Estimates, from a fitted model

For each compound: ML-estimated volume per atom [Å³]; ML-estimated bulk modulus [gigapascals]; ML-estimated highest phonon frequency [cm⁻¹]
cubic HgSe0.6S0.4 (F-43m) 27 58 235
monoclinic Ga2Ge2O7 (C2/m) 11.5 140 998
NdNiGe2 18.4 100 263
Li1.95Rb0.05NaAgF6 11.8 44 583
RbNbK2O4 20 34 817
ClEu3O4 16.2 110 471
orthorhombic SbClF10 (Ibca) 15.0 11 916
Nb9S7Pd 17.2 140 419
Ti5Co3CuH8Br2 10.4 90 1316
RbSCrH3O8 13.1 20 2467
BaS1.96Se0.04 29 41 461
CeAuOS 18.5 90 427
Tb2H6Ru 10.1 90 1653
Cs2AgBBr6 34 14 544
cubic Li4Be3As3BrO12 (P-43n) 12.3 72 1006
HgBr0.03I1.97 40 13 177